These notes report only estimates from a machine-learned model of what the named methods would give, not calculations or measurements. Some random noise has been added.

The estimated HSE06 prediction for the neutral complex binding energy of a defect pair in cubic BN with the Al interstitial next to the Pt-on-B substitution is 1.9 eV.
For the pairing energy (isolated neutral defects minus neutral pair, positive if bound) of substitutional Ca immediately neighbouring Cu substituting for Si in silicon, estimated HSE06 yields 1.8 eV.
Using estimated HSE06, we find that the binding energy (neutral pair relative to its separate neutral parts, positive if bound) for the 1NN complex of Pd substituting for Sn with the Mn interstitial in SnO2 (P42/mnm) is about 3.3 eV.
The predicted segregation energy (final minus initial energy as the dopant leaves the semiconductor interior for the best interface site) for the Cl_i defect at the junction of Ti3Sb and SiGe(001) (remark: an idealized interface), using estimated r2SCAN, is -3.7 eV.
Here the binding energy (separated minus paired, all defects neutral) for a vacancy left by a missing O atom immediately neighbouring interstitial Cu in HfZrO4 is given by estimated HSE06 as 1.6 eV.
The value we adopt for the estimated r2SCAN segregation energy (final minus initial energy as the dopant leaves the semiconductor interior for the best interface site) of the Ru interstitial at the WSi2/SiGe(001) interface (remark: an idealized interface) is -2.31 eV.
In this work, the relaxed work of separation (impurity left on the energetically preferred surface) for an overlayer of NiAl(110) on ZrSi(111) (FeB structure) with 0.56 ML of Zr at the buried interface (remark: this method has passed no lab check, and failed one on pairs that react) at the estimated r2SCAN+rVV10 level is about 3.3 J/m².
Checked the estimated HSE06 defect binding energy (pair and separate parts all uncharged, positive means bound) for ZnSe containing substitutional P on the Se site and Mo on the Zn sublattice as nearest neighbours and got 3.3 eV.
For the first-neighbour pair formed by the Pt interstitial and Sr occupying one Hf site in hafnon, HfSiO4 (remark: all defects neutral), we find the estimated HSE06 defect-pair binding energy to be about 6.51 eV.
Within estimated r2SCAN, the dopant segregation energy (best interface site relative to the semiconductor interior, negative if the interface is preferred) for Cl at an interstitial site at the junction of PdGa (relaxed from COD 8103055) and Si(110) (remark: an idealized interface) comes to -3.37 eV.
Estimated HSE06 predicts the total association energy (energy released when the vacancy and all dopants come together, all species neutral) for a monovacancy with one Mg and three Zn substituted in its first shell in germanium to be about 3.44 eV.
